Properties predicted by machine learning for possibly hypothetical materials:

1. CaNi5Ge2 (Immm): ML-DFT-r2SCAN estimated band gap 0.00 eV
2. amorphous SiO2/HfO2 gate stack with 50% Ca–50% Ra oxide dipole layer: ML-DFT-r2SCAN (remark: a learned potential made the glass; this method failed a lab check; the HfO2 is largely crystalline) threshold shift -1.051 V
3. InGaAs2(001) with a Ta3B4 overlayer: ML-r2SCAN with HSE06 band edges (remark: this method failed a lab check) electron barrier -0.03 eV
4. Gd16Ga8O35 (P1), at 300 K: ML-DFT-r2SCAN isotopically pure lattice thermal conductivity 3.23 W/(m K)